Estimates, from a fitted model

For each compound: ML-estimated band gap [eV]; ML-estimated total thermal conductivity [W/m·K]; ML-estimated Debye temperature [K]
Cd0.02Ga0.94Te0.06As0.98, 1.30 11.8 322
RuSi0.9Ge0.1, 0.33 7.9 490
KNb2VS10, 1.15 1.57 241
LiTm3(ClO2)2, 6.01 3.74 317
BaGd2O4, 4.92 1.76 345
BiSe0.94Te0.06Br, 1.42 0.71 136
Ba3P3.97S0.03, 0.94 0.98 239
Pb0.57Ge0.43Se (Fm-3m), 0.39 0.84 175
Pb0.93Ge0.07Se, 0.23 1.33 169
InSb0.94N0.06, 0.12 5.1 203
KZn4As3, 0.93 1.66 232
BaCu2Ge0.31Sn0.69Se4, 1.60 0.70 221
Sn0.891Ge0.099In0.02Ga0.02Te, 0.33 1.09 188
ZnIn2Se3.4S0.6, 1.99 2.33 212
Bi4Pd(SO3)4, 2.05 1.59 241
MnCuAsTe3, 0.62 1.33 185